Surrogate-model predictions

compound, symmetry, case, method, result
rutile GeO2, -, Ni atom occupying a Ge site beside a K atom occupying a Ge site, surrogate HSE06, pair binding energy at total charge -2 1.12 eV
zinc-blende GaAs, -, 1NN complex of a single Zn atom replacing Ga with P occupying one As site, ML-estimated HSE06, binding energy for all-neutral constituents 0.06 eV
monoclinic ZrO2, P21/c, complex of Fe at a Zr site and a Zr vacancy, ML-estimated HSE06, "binding energy, neutral complex from neutral partners 0.51 eV"
silicon, -, nearest-neighbour pair of Se occupying one Si site and the Li_i defect, ML-estimated HSE06, binding energy with pair and constituents neutral 0.54 eV